Machine-learning estimates for known or invented materials

compound; symmetry; system; functional; surface energy σ [J/m2]
intermetallic RhZn3 (221) surface; Pm-3n; -; ML-DFT (r2SCAN); 1.35
titanium tin nitride (Ti3SnN); Pm-3m; (110) facet; ML-DFT-PBEsol; 2.01